Q: What does ML-r²SCAN give for La35Sn3Ge30 (space group #12)?
A: The reflectance at 650 nm is 48 %.

Task: estimate the ML-r²SCAN result for Mn4Al2Sn3B18Pt3 (space group #186).
Answer: reflectance at 650 nm 53 %

Task: estimate the ML-r²SCAN result for MgZn2Ga (space group #63).
Answer: reflectance at 650 nm 68 %

Q: What does ML-r²SCAN give for Mn4Ni3Pd2Se2S2 (space group #2)?
A: The reflectance at 650 nm is 46 %.